{"compound": "BaP10Si7", "space_group": "#1", "system": "Sn-for-P substitution, at the defect's most favorable μ limit", "method": "ML-r²SCAN with HSE06 band edges", "remark": "further charges may be stable", "formation energy with Fermi level in mid gap [eV]": 1.35}
{"compound": "SbSe2", "space_group": "#12", "system": "H interstitial", "method": "an ML model of the study of a defect (r²SCAN, against HSE06's band edges, with one trapped carrier's self-interaction removed)", "remark": "further charges may be stable", "defect's formation energy in mid-gap, under the growth that favours it [eV]": 1.18}
{"compound": "ordered Cd0.2Zn0.8S", "space_group": "#119", "system": "vacant Zn site, at the defect's most favorable μ limit", "method": "ML-r²SCAN with HSE06 band edges", "remark": "further charges may be stable", "formation energy with Fermi level in mid gap [eV]": 1.38}
{"compound": "AlCuHgMgTe4", "space_group": "#82", "system": "O interstitial", "method": "an ML model of the study of a defect (r²SCAN, against HSE06's band edges)", "remark": "further charges may be stable", "defect's formation energy in mid-gap, under the growth that favours it [eV]": 2.95}
{"compound": "Au2WO6", "space_group": "Pca21", "system": "S on Au's site", "method": "an ML model of the study of a defect (r²SCAN, against HSE06's band edges)", "remark": "further charges may be stable", "defect's formation energy in mid-gap, under the growth that favours it [eV]": 1.05}
{"compound": "NbO4Y", "space_group": "#88", "system": "Cl-for-O substitution, at the defect's most favorable μ limit", "method": "ML-r²SCAN with HSE06 band edges", "remark": "further charges may be stable", "formation energy with Fermi level in mid gap [eV]": 1.27}
{"compound": "As4CdIn2Si", "space_group": "#121", "system": "vanadium-for-In substitution", "method": "an ML model of the study of a defect (r²SCAN+rVV10, against HSE06's band edges)", "remark": "further charges may be stable", "defect's formation energy in mid-gap, under the growth that favours it [eV]": 1.16}
{"compound": "FeO5Ti2", "space_group": "#63", "system": "Ga-for-Fe substitution", "method": "an ML model of the study of a defect (r²SCAN, against HSE06's band edges)", "remark": "further charges may be stable", "defect's formation energy in mid-gap, under the growth that favours it [eV]": 0.50}
{"compound": "Ba3O7Sr2Zn2", "space_group": "#15", "system": "H interstitial, at the defect's most favorable μ limit", "method": "ML-r²SCAN with HSE06 band edges", "remark": "further charges may be stable", "formation energy with Fermi level in mid gap [eV]": 0.70}
{"compound": "SSb2Te2", "space_group": "#166", "system": "Te antisite on the Sb site, at the defect's most favorable μ limit", "method": "ML-r²SCAN+rVV10 with HSE06 band edges", "remark": "further charges may be stable", "formation energy with Fermi level in mid gap [eV]": 0.66}
{"compound": "Nb2O5", "space_group": "#12", "system": "F-for-O substitution, at the defect's most favorable μ limit", "method": "ML-r²SCAN with HSE06 band edges", "remark": "further charges may be stable", "formation energy with Fermi level in mid gap [eV]": -1.09}
{"compound": "MgAl2O4", "space_group": "Fd-3m", "system": "Al on Mg's site, in the growth that favours it most", "method": "ML-r²SCAN with HSE06 band edges", "remark": "further charges may be stable", "formation energy with Fermi level in mid gap [eV]": -1.31}